Surrogate-model predictions

formula  method  remark  work of separation [J/m²]
cubic PbSe (110) deposited on orthorhombic Zn2SnO4 (101) [spinel (111)]  ML-estimated r2SCAN+rVV10  -  1.14
Pnma TlAgTe(001) on P63/mmc Na3P(0001)  ML-estimated r2SCAN+rVV10  -  0.96
Co (0001)/Y-terminated YB2 (11−21) stack  ML-estimated r2SCAN+rVV10  this method has passed no lab check, and failed one on pairs that react  2.34
Re (0001)/C49-structured TiSi2 (111) stack  ML-estimated r2SCAN+rVV10  this method has passed no lab check, and failed one on pairs that react  3.97
Re (0001)/Y2SiO5 (−111) stack  ML-estimated r2SCAN+rVV10  this method failed a lab check: a work of adhesion's change between two substrates  1.23
trigonal MgBr2 (0001) deposited on rhombohedral KBrO3 (11-20)  ML-estimated r2SCAN+rVV10  -  0.18
cubic CoAl (110) deposited on cubic NaCl (110)  ML-estimated r2SCAN+rVV10  this method failed a lab check: work of separation  0.58
CsCl-type TbMg (110) deposited on rhombohedral Ti5Al2C3 (0001)  ML-estimated r2SCAN+rVV10  -  2.69
hexagonal Co (0001) deposited on trigonal Hf2N2S (01-11)  ML-estimated r2SCAN+rVV10  this method failed a lab check: work of separation  2.13
Au(111) on Si-ended Ti3SiC2(0001) (312 MAX structure)  ML-estimated r2SCAN+rVV10  this method has passed no lab check, and failed one on pairs that react  2.84
tetragonal Bi2O2Se (101) deposited on TiO2 (110) [P42/mnm]  ML-estimated r2SCAN+rVV10  -  0.46
rhombohedral LiCoO2 (10-14) deposited on CrVO4-type InVO4 (011)  ML-estimated r2SCAN+rVV10  -  1.14
rhombohedral RbHoS2 (0001) deposited on tetragonal SrWO4 (112)  ML-estimated r2SCAN+rVV10  -  0.33
hexagonal Ru (0001) deposited on orthorhombic GeS (100)  ML-estimated r2SCAN+rVV10  this method failed a lab check: work of separation  2.17
tetragonal Ta2Ni (110) deposited on orthorhombic SrCO3 (100)  ML-estimated r2SCAN+rVV10  this method failed a lab check: work of separation  1.54
tetragonal Nb3B2 (100) deposited on hexagonal VB2 (10-11)  ML-estimated r2SCAN+rVV10  -  4.13